# A fitted model's guesses for materials that may not exist

Formula, Symmetry, Theory, Debye temperature [K]
TiTaCu4, P4/mmm, ML-r2SCAN, 337
TiSb, "P213, #198", ML-r2SCAN, 349
CdP7, "P21/c, #14", ML-r2SCAN, 362
ScCu14Ni3, "Pmm2, #25", ML-r2SCAN, 365
AgAuTeO3, "P21/m, #11", ML-r2SCAN, 174
Sc2CuPdAs2, "P-6m2, #187", ML-r2SCAN, 325
ZrPd5Ga2, I4/mmm, ML-r2SCAN, 334
Mn2Rh2IrPtGa2, "P-4m2, #115", ML-r2SCAN, 359
La4Bi3AsS3, P2/m, ML-r²SCAN+rVV10, 221
Sr2Pd5Pt5, "Pmmm, #47", ML-r2SCAN, 281
Li6TaNb2Tl3S12, "I-42m, #121", ML-r²SCAN+rVV10, 183
LaMg6TiAsO5, "P4/nmm, #129", ML-r2SCAN, 580